At the ML-DFT-HSE06 level, AuBi2 in I4122 shows an estimated band gap Eg of 0.0 eV.
At the ML-DFT-HSE06 level, the (110) facet of orthorhombic TlSnPS₄ in Pna2₁, no. 33 (from the bulk band edges) shows an E_vac − E_VBM of 5.4 eV.
At the ML-DFT-r2SCAN level, a crystalline Mo₃Be electrode on a-ZrO₂ (remark: a learned potential made the glass; this method failed a lab check) shows an effective workfunction Φ_eff of 3.9 eV.
According to ML-DFT-r2SCAN, cubic Cu₆HfNbSe₈ in F4̄3m, no. 216 has a bulk modulus B of 35 GPa.
At the ML-DFT-HSE06 level, rhombohedral BaFe₃(PO₄)(SO₄)(OH)₆ in R3m, no. 160 shows an electronic part of the relative permittivity (εel) of 3.2.
According to ML-DFT-r2SCAN, trigonal NaSnSbTe₃ in P3m1, no. 156 has a formation energy of -0.4 eV atom⁻¹.
At the ML-DFT-HSE06 level, triclinic Cs₂Sb₂As₄Te in P1̄, no. 2 shows an estimated band gap Eg of 1.5 eV.
At the ML-DFT-r2SCAN level, ScIr2 on GaN(10-10) shows a γ_int of 1.0 J/m2.
According to ML-DFT-r2SCAN, rhombohedral ScIrO₃ in R3c, no. 161 has a mh of 2.6 m0.
At the ML-r²SCAN with HSE06 band edges level, ErGa3 on 4H-SiC(0001) (remark: this method failed a lab check; 4f levels left out) shows an Ec − EF at the interface of 1.3 eV.
According to ML-r²SCAN+rVV10, the (011̄2) facet of rhombohedral TlNb₃O₈ in R3̄m, no. 166 has an E_vac − E_VBM of 6.9 eV.
According to ML-DFT-r2SCAN, the (112̄0) facet of hexagonal Mg₃B₂N₄ in P6̄, no. 174 has a γ_surf of 1.1 J/m2.
At the ML-HSE06 + SOC level, the junction between In₀.₃₁₂₅Al₀.₀₆₂₅Ga₀.₆₂₅As₀.₈₁₂₅Sb₀.₁₈₇₅ and InₓAl₁₋ₓAs (x = 0.625) on a (001) InP substrate (remark: this method failed a lab check) shows a VBM of the first layer relative to the second layer of 0.3 eV.
According to ML-DFT-r2SCAN, the (100) surface of TiBiP in C2/c has a γ_surf of 0.3 J/m2.
According to ML-r²SCAN+rVV10 with HSE06 band edges, P6/mmm YSi₂(112̄0) on an I222 Ag₂BaSnS₄(100) substrate (remark: this method failed a lab check) has an Ec − EF at the interface of 0.8 eV.
According to ML-r²SCAN+rVV10, C11H12OS2 in P-1 has an electron band mass of 4 m0.
At the ML-r²SCAN+rVV10 level, Fm-3m SrF2(111) on Pnma La2TiO5(001) (remark: this method failed a lab check) shows an ideal work of separation (W_sep) of 1.1 J/m2.
At the ML-r²SCAN+rVV10 with HSE06 band edges level, Pb(001)/CaTiO₃(100) (orthorhombic perovskite type) shows an Ec − EF at the interface of 0.2 eV.
According to an ML model of the study of adsorption in HSE06+D4 (starting from r²SCAN+rVV10's structures), the (113) facet of tetragonal La₄SbTe₇ in P4̄m2, no. 115 has an adsorption energy of oxygen from HSE06 with the D4 dispersion correction of -0.5 eV.
At the ML-r²SCAN+rVV10 with HSE06 band edges level, Immm V₃B₄(001) on a P4₂/nmc ZrO₂(100) substrate, lattice match 2 (remark: this method failed a lab check) shows an Ec − EF at the interface of 1.4 eV.
At the ML-DFT-r2SCAN level, SbTi on amorphous ZrO2 (remark: a learned potential made the glass; this method failed a lab check) shows an effective workfunction Φ_eff of 3.9 eV.
At the ML-DFT-r2SCAN level, the (105) facet of tetragonal La₃ScO₂ in I4/mmm, no. 139 shows a γ_surf of 0.9 J/m2.
According to ML-DFT-r2SCAN, a dilute Cr impurity in cubic Fe (iron) in Im3̄m, no. 229 has a solution enthalpy referenced to the pure solute element of 0.1 eV.
At the ML-r²SCAN+rVV10 level, orthorhombic KMg(NH)(NH₂) in Pnma, no. 62 shows a formation energy of -0.6 eV atom⁻¹.